These calculated values have been blurred a little, so none is exact.

Method: approximate r2SCAN meta-GGA; property: segregation energy (from the interior of Ge); structure: Cu_i at the GaAs/Ge(110) heterointerface (1.46×10¹⁴ cm⁻²) (remark: another sort of site lies lower); value: about 0.01 eV.
Method: approximate r²SCAN (VASP, unrelaxed); property: segregation energy from the bulk; structure: a-Ti0.50Si0.50/Si interface model 1 with Ga_Si in plane 4 (site 1, 4 Si in the first shell); value: about -0.8 eV.
Within approximate r2SCAN meta-GGA, the energy relative to the main interface site (in place of Si, in the sixth atomic layer of Si) for substitutional Be on Ge or Si sites at the Si0.5Ge0.5/Si(111) interface (1.95×10¹⁴ cm⁻²) (remark: the alloy is an ordered stand-in) comes to about 0.6 eV.
In the approximate r²SCAN+rVV10 with HSE06 band edges description of a PtS2/MoTeSe van der Waals heterostructure (remark: this method failed a lab check: barrier for holes), the hole barrier from the lower sheet into the upper is 1.22 eV.
Q: What is the approximate r²SCAN+rVV10 with HSE06 band edges valence offset (film less substrate) for the Pnma Sn2S3(001)/P-3m1 CaMg2As2(0001) interface? A: about -0.96 eV.
If you need the segregation energy from the bulk for Sb for Si in the film (site 9, with 6 Mo and 2 Si as neighbours) at a contact of amorphous Mo0.33Si0.67 on Si, sample 2, approximate HSE06 with spin–orbit coupling gives about 0.24 eV.
The table lists the approximate r²SCAN+rVV10 work of separation for the P2_1/m V2O5(001)/P6_3/mmc MoS2(0001) interface as about 0.24 J/m².
For a HfNI/Mo0.5W0.5Se2 van der Waals heterostructure, the electron barrier from the lower sheet into the upper expected from approximate r²SCAN+rVV10 with HSE06 band edges is about -0.57 eV.
For an O–Si defect pair (ON–SiB) in h-BN (No. 194), the binding energy (positive if they attract) (O_N(+1) + Si_B(+1) → O_N–Si_B(+2)) at the approximate PBE0 level of theory is -0.84 eV.
The predicted binding energy (positive if they attract) (between neutral defects) for a C–P defect pair (CN–PSi) in N2OSi2 (No. 36), using approximate HSE06 hybrid DFT, is about 5.28 eV.
For a system consisting of Br_i diffusion in ordered ferroelectric Hf0.5Zr0.5O2 (No. 7, q = -1) (remark: In r2SCAN a form with the displaced host atom further from the guest, or the host further rearranged, lies up to 0.6 eV below the lowest compact form), the approximate r2SCAN meta-GGA upper bound on the migration barrier (in all three dimensions) is 2.2 eV.
For substitutional C on Ge or Si sites at the Si0.5Ge0.5/Si(001) interface (1.69×10¹⁴ cm⁻²) (remark: the alloy is an ordered stand-in), the segregation energy (from the interior of Si) at the approximate r2SCAN meta-GGA level of theory is about -0.1 eV.
The approximate r2SCAN meta-GGA functional places the segregation energy at the deepest site for Cu with Au in solid solution (450 K) at -0.61 eV.
For a system consisting of Ga_Si in the film at the a-Ti0.33(Si,Ge)0.67/Si0.5Ge0.5 interface (sample 3, site 2, neighbors: 2 Ti, 3 Ge, 1 Si), the approximate r²SCAN (VASP, relaxed) shift of the electron barrier is about 0.1 eV.
Within the approximate HSE06 hybrid DFT approximation, the segregation energy (from the interior of Ge) for substitutional P on the Ge site at the GaAs/Ge(110) interface (1.46×10¹⁴ cm⁻²) takes the value -0.1 eV.
We report the approximate HSE06 hybrid DFT binding energy (positive if they attract) (Al_Si(-1) + Cu_i(+2) → Al_Si–Cu_i(+1)) for an Al–Cu defect pair (Al_Si–Cu_i) in alpha-quartz O2Si as about 2.7 eV.
Here the conduction offset (film less substrate) for I-42d AgAlS2(101) on Amm2 BaTiO3(010) is given by approximate r²SCAN+rVV10 with HSE06 band edges as 2.25 eV.
